# Estimates from a network trained on simulations for possibly hypothetical materials (not first-principles results)

Within ML-r²SCAN+rVV10, Ti2GeO6 (space group P-31m, No. 162) (remark: without LO-TO splitting) is found to have an ω_max(Γ) of 745 1/cm.

AgMn2InTe4 (space group I-42m, No. 121) was studied in ML-r²SCAN+rVV10 (remark: without LO-TO splitting), where its ω_max(Γ) equals 194 1/cm.

Within ML-r²SCAN+rVV10, CoSe2 (space group P-3m1) (remark: without LO-TO splitting) is found to have an ω_max(Γ) of 274 1/cm.

Within ML-r2SCAN, Ba3HoRhO6 (space group R-3c) (remark: without LO-TO splitting) is found to have an ω_max(Γ) of 545 1/cm.

Within ML-r2SCAN, CsCd4P3 (space group R-3m, No. 166) (remark: without LO-TO splitting) is found to have an ω_max(Γ) of 279 1/cm.

Within ML-r²SCAN+U, Ni3S4O10Cl2 (space group Pc, No. 7) (remark: without LO-TO splitting) is found to have an ω_max(Γ) of 1148 1/cm.

Within ML-r²SCAN+rVV10, NaLaVBiS5 (space group P-1, No. 2) (remark: without LO-TO splitting) is found to have an ω_max(Γ) of 364 1/cm.

Within ML-r2SCAN, Cr3In (space group P21/m, No. 11) (remark: without LO-TO splitting) is found to have an ω_max(Γ) of 265 1/cm.

CsLiAm2O4 (space group Cmcm, No. 63) was studied in ML-r2SCAN (remark: without LO-TO splitting), where its ω_max(Γ) equals 593 1/cm.

Ca10Sb3Br2N5 (space group Pm-3m, No. 221) was studied in ML-r²SCAN+rVV10 (remark: without LO-TO splitting), where its ω_max(Γ) equals 546 1/cm.

Within ML-r2SCAN, Nb2Al2V5Cr2W6 (space group P4/mbm, No. 127) (remark: without LO-TO splitting) is found to have an ω_max(Γ) of 385 1/cm.

Rh3Cu5 (space group R-3m, No. 166) was studied in ML-r2SCAN (remark: without LO-TO splitting), where its ω_max(Γ) equals 268 1/cm.

InAgMoSeO8 (space group P2/c, No. 13) was studied in ML-r2SCAN (remark: without LO-TO splitting), where its ω_max(Γ) equals 877 1/cm.

Within ML-r²SCAN+rVV10, SnGe3P4S12 (space group P-1, No. 2) (remark: without LO-TO splitting) is found to have an ω_max(Γ) of 591 1/cm.

EuBr3 (europium(III) bromide) (space group P21/m, No. 11) was studied in ML-PBEsol+U (remark: without LO-TO splitting), where its ω_max(Γ) equals 175 1/cm.

Within ML-r²SCAN+U, Co3TiO8 (space group R-3) (remark: without LO-TO splitting) is found to have an ω_max(Γ) of 751 1/cm.

DyMnSi (space group Cmcm, No. 63) was studied in ML-r2SCAN (remark: without LO-TO splitting), where its ω_max(Γ) equals 330 1/cm.

Within ML-r²SCAN+rVV10, Bi2SiS5 (space group P42/n, No. 86) (remark: without LO-TO splitting) is found to have an ω_max(Γ) of 543 1/cm.

Within ML-r²SCAN+rVV10, BiSbTe2S (space group R3m, No. 160) (remark: without LO-TO splitting) is found to have an ω_max(Γ) of 215 1/cm.

Within ML-r2SCAN, Ba2BiZrO6 (space group P-1, No. 2) (remark: without LO-TO splitting) is found to have an ω_max(Γ) of 703 1/cm.

Within ML-PBEsol+U, CaSeP2O7 (space group P21/c, No. 14) (remark: without LO-TO splitting) is found to have an ω_max(Γ) of 1267 1/cm.

Within ML-r2SCAN, La2Al2SnS8 (space group Cmc21, No. 36) (remark: without LO-TO splitting) is found to have an ω_max(Γ) of 487 1/cm.

Cs5CaNi4F15 (space group P63/mmc, No. 194) was studied in ML-r²SCAN+U (remark: without LO-TO splitting), where its ω_max(Γ) equals 507 1/cm.

Within ML-r2SCAN, CuMoN2 (space group P63mc, No. 186) (remark: without LO-TO splitting) is found to have an ω_max(Γ) of 810 1/cm.

Within ML-r²SCAN+rVV10, K2Tl2Se2S (space group C2/m, No. 12) (remark: without LO-TO splitting) is found to have an ω_max(Γ) of 271 1/cm.

Within ML-r2SCAN, RbCsZn2O3 (space group Cmcm, No. 63) (remark: without LO-TO splitting) is found to have an ω_max(Γ) of 610 1/cm.

Within ML-r²SCAN+rVV10, FrGdSe2 (space group R-3m, No. 166) (remark: without LO-TO splitting) is found to have an ω_max(Γ) of 173 1/cm.

CaTl (space group Pm-3m, No. 221) was studied in ML-r2SCAN (remark: without LO-TO splitting), where its ω_max(Γ) equals 146 1/cm.

Tl2Pd3PtS6 (space group P-3m1, No. 164) was studied in ML-r2SCAN (remark: without LO-TO splitting), where its ω_max(Γ) equals 357 1/cm.

Mo9O23F8 (space group P1, No. 1) was studied in ML-r²SCAN+U (remark: without LO-TO splitting), where its ω_max(Γ) equals 1057 1/cm.

Within ML-r²SCANh, HfMoO5 (space group C2/c, No. 15) (remark: without LO-TO splitting) is found to have an ω_max(Γ) of 1006 1/cm.

C6H8AgIN2 (space group P-1, No. 2) was studied in ML-r²SCAN+rVV10 (remark: without LO-TO splitting), where its ω_max(Γ) equals 3329 1/cm.